| compound | space group | theory | effective hole mass [mₑ] |
|---|---|---|---|
| CaTiAu(PO₄)₃ | No. 161 | ML-r²SCAN | 3.0 |